{"formula": "Sb3Ag/a-SiO2", "xc": "ML-DFT-r2SCAN", "remark": "a learned potential made the glass", "work of separation with slabs frozen at the interface geometry [J m⁻²]": 0.04}